compound, symmetry, method, bulk elastic modulus [GPa]
Zr9TaNb3C3N7, Pmc21, ML-DFT-r2SCAN, 248
TiW2N3, "P-62c, no. 190", ML-DFT-r2SCAN, 360